compound	space group	system	theory	remark	result
tetragonal ordered Cd0.2Zn0.8Se	#119	Mn(Zn), defect formation energy minimized over growth conditions	ML-r2SCAN with HSE06 band edges	further charges may be stable	formation energy with Fermi level at valence band top (charge 0) -0.06 eV
Cu2HgSiTe4	I-42m	C on Si's site, in the growth that favours it most	ML-r2SCAN+rVV10 with HSE06 band edges	further charges may be stable	formation energy with Fermi level at valence band top (charge +1) 2.99 eV
tetragonal Y2BO3N	#107	-	ML-DFT-r2SCAN	-	electron polaron mass 0.86 m_e
orthorhombic ZnSi6	#63	-	ML-DFT-r2SCAN	-	elastic constant (C13) 46 GPa
tetragonal CrCeAsO6	#102	-	ML-r2SCAN+U	-	mean field temperature 21.5 K
rhombohedral NbHo3O7	#167	-	ML-DFT-r2SCAN	-	vibrational free energy (600 K) -69 meV/atom
tetragonal IrNiNb4Si2	#115	-	ML-DFT-r2SCAN	-	Young's modulus 224 GPa
triclinic Ta2Cu3O8	#2	-	ML-DFT-HSE06	-	magnetisation 0.000 T
hexagonal YB2(10-11) contact to cubic Rb2S(111)	-	-	ML-r2SCAN+rVV10 with HSE06 band edges	this method failed a lab check	hole barrier 2.65 eV
orthorhombic Sn6Ba5Sr	#65	-	ML-DFT-r2SCAN	-	interband ε2 (2 eV) 13.1
monoclinic Ni5Ge3(100) on top of trigonal TiSe2(0001)	-	-	ML-r2SCAN+rVV10	-	contact potential -0.67 eV
orthorhombic PdPtYSi	#63	-	ML-DFT-r2SCAN	-	width of hyperbolic range 0.000 eV